Surrogate-model predictions

When P4/mmm MnPt(110) on Fm-3m HgF2(110) is calculated with ML-predicted r2SCAN+rVV10 (remark: this method failed a lab check: work of separation), the work per unit area to separate the interface into two free surfaces is 2.51 J m-2.
We ran ML-predicted r2SCAN+rVV10 on Ca(001) on YSi(111) (CrB structure) (remark: this method has passed no lab check, and failed one on pairs that react) and found that its reversible work per unit area to separate the interface into two free surfaces is 1.28 J m-2.
We ran ML-predicted r2SCAN+rVV10 on VIr3(100) covered by cubic La(111) and found that its work per unit area to separate the interface into two free surfaces is 4.17 J m-2.
When SrMg(110) covered by SmRh(110) is calculated with ML-predicted r2SCAN+rVV10, the work per unit area to separate the interface into two free surfaces is 1.71 J m-2.